Compound & Symmetry & Method & Predicted E$_g$^SOC [eV] \\
\hline
Sc2Br2I & C2/m & ML-HSE06 & 1.1 \\
Al$_2$MgTe$_4$ & Pc & ML-HSE06 & 2.3 \\
GeSn$_3$Zn$_4$ & Pm$\bar{3}$m & ML-HSE06 & 0.0 \\
NaInSn2O6 & P21/m & ML-HSE06 & 3.3 \\
Ba2Hf2S3O9 & R-3 & ML-HSE06 & 4.4 \\
AgF$_6$KPb$_2$ & R$\bar{3}$ & ML-r2SCAN & 3.3 \\
K2ZnPdF6 & P21/c & ML-HSE06 & 3.6 \\
Ce$_2$Se$_5$Y & Pbam & ML-HSE06 & 0.5 \\